ML estimates for known or invented materials

When Na$_{2}$AgPdF$_{6}$ (#2) is calculated with ML-HSE06 hybrid DFT, the predicted band-gap energy is 2.06 eV. We ran ML-HSE06 hybrid DFT on Pr2CrO5 (Pnma) (remark: 4f levels left out) and found that its predicted band-gap energy is 3.01 eV.